Calculated results with some random noise added

When a vacancy of Al next to interstitial H in alpha-Al2O3 (R-3c) is calculated with approximate hybrid DFT (HSE06) (remark: the host may rearrange around v_Al–H_i(+2); the host may rearrange around v_Al–H_i(+1)), the (+/2+) charge transition level above the VBM is 0.36 eV.
When B on the C site complexed with B on the C site in 3C-SiC (F-43m) is calculated with approximate hybrid DFT (HSE06) (remark: at or just beyond a band edge in HSE06), the (+/4+) charge transition level above the VBM is 0.57 eV.
When Zr on the Hf site complexed with Ta on the Hf site in HfO$_{2}$ (Pca2$_{1}$) is calculated with approximate hybrid DFT (HSE06) (remark: some electrons of Ta_Hf–Zr_Hf(-4) may be the host's own; some electrons of Ta_Hf–Zr_Hf(-5) may be the host's own; Ta_Hf–Zr_Hf(-5) may not be converged), the (5-/4-) charge transition level above the VBM is 5.78 eV.